Output of a DFT surrogate for materials that may not exist (not calculations)

Formula & Functional & Remark & Electron barrier [eV] \\
\hline
cobalt arsenide on silicon(110), with S segregation & ML-r2SCAN with HSE06 band edges & this method failed a lab check & 0.33 \\